Estimates, from a fitted model

compound | ML-estimated static dielectric constant
Na6HgSe4, 10
Ni2YLi5Cl12O24, 5.8
ZrN4O8, 9
TlI0.9Br0.1, 25
LiBeO (lithium beryllium oxide), 11
Sr2CrMgO6 (strontium chromium magnesium oxide), 19
ZnYNO, 17
NiBi2O4 (nickel bismuth oxide), 20
Ba2LaTaO6, 40
Nd2Br5, 10
BaAl2Zn2P4 (barium aluminum zinc phosphide), 15
Al0.9In0.1N (aluminum indium nitride), 10
Pr1.76Bi0.24Ru2O6.94 (praseodymium bismuth ruthenium oxide), 21
RbYb0.95Al0.05S2 (rubidium ytterbium aluminum sulfide) (R-3m, rhombohedral), 11
Li2B7H5O14, 5.9
Ba3LuNb3O12 (barium lutetium niobium oxide), 40